Within ML-r2SCAN+rVV10, P14H18N2O3Mo (P-1, no. 2) is found to have an effective mass of electrons of 8 m₀.

Within ML-r2SCAN+U, Al7Si4O16 (P-1, no. 2) is found to have a shear modulus of 87 GPa.

Within ML-r2SCAN+rVV10 with HSE06 band edges, 1L Sb2Te3/HfN(100) (remark: this method failed a lab check) is found to have an n-type SBH of -0.4 eV.

Within ML-r2SCAN with HSE06's shift, SiTiTaOx glass (Si:Ti:Ta = 50:46:4) (remark: a learned potential made the glass; this method failed a lab check) is found to have an estimated Tauc-plot optical bandgap of 4.5 eV.

Within ML-r2SCAN+rVV10, CdTe(110) (F-43m) grown on Ru(10-10) (P6_3/mmc), lattice match 3 (remark: this method failed a lab check) is found to have an interface separation energy of 2.2 J/m².

The As_Se defect in TeSe5 (C2, no. 5) was studied in ML-r2SCAN+rVV10 with HSE06 band edges (remark: further charges may be stable), where its acceptor ionization energy (1−/0) equals 0.4 eV.

Within an ML model of the study of a defect (r2SCAN, against HSE06's band edges), the Mn_i defect in ordered ZnSe0.75S0.25 (R3m, no. 160) (remark: further charges may be stable) is found to have a defect formation energy at mid-gap under the most favorable growth conditions of 1.6 eV.

Within ML-r2SCAN+rVV10, amorphous Si49Al45Zr6 oxide (remark: a learned potential made the glass) is found to have a mass per unit volume of 2.7 g/cm3.